Estimated by a model fitted to DFT

[ML-estimated r2SCAN+rVV10] Sr3BiN (110) (Pm-3m) on top of KCl (100) (Fm-3m): ideal work of separation (W_sep) = 0.37 J/m^2
[ML-estimated r2SCAN+rVV10] CoAl (110) (Pm-3m) on top of Cs2Se3 (110) (Cmc21) (remark: this method failed a lab check: work of separation): ideal work of separation (W_sep) = 0.99 J/m^2
[ML-estimated r2SCAN+rVV10] Fd-3m LaPt2(111) on Fddd TiSi2(001): ideal work of separation (W_sep) = 3.05 J/m^2
[ML-estimated r2SCAN+rVV10] Im-3m Ta(100) on P63/m Nb3S4(10-10): ideal work of separation (W_sep) = 3.04 J/m^2
[ML-estimated r2SCAN+rVV10] Cd (0001) on top of VB (111) (CrB type) (remark: this method has passed no lab check, and failed one on pairs that react): separation work = 1.92 J/m^2
[ML-estimated r2SCAN+rVV10] P63mc AlN(10-10) on Pnma SrY2O4(001): ideal work of separation (W_sep) = 1.77 J/m^2
[ML-estimated r2SCAN+rVV10] Al (111) on top of ZrO2 (001) (baddeleyite structure) (remark: this method failed a lab check: a work of adhesion's change between two substrates): separation work = 1.28 J/m^2
[ML-estimated r2SCAN+rVV10] Im-3m Ta(110) on P6/mmm BaAg5(11-21): ideal work of separation (W_sep) = 2.55 J/m^2
[ML-estimated r2SCAN+rVV10] Pd3Sn (110) (Pm-3m) on top of SmSI (0001) (R-3m) (remark: this method failed a lab check: work of separation): ideal work of separation (W_sep) = 0.7 J/m^2
[ML-estimated r2SCAN+rVV10] Zn (0001) on top of NiGe (111) (MnP type) (remark: this method has passed no lab check, and failed one on pairs that react): separation work = 1.38 J/m^2
[ML-estimated r2SCAN+rVV10] Cmcm Ta3N5(001) on I4/mmm KAgO(110): ideal work of separation (W_sep) = 1.55 J/m^2
[ML-estimated r2SCAN+rVV10] CrB4 (100) (Pnnm) on top of ThOS (001) (P4/nmm) (remark: this method failed a lab check: work of separation): ideal work of separation (W_sep) = 2.39 J/m^2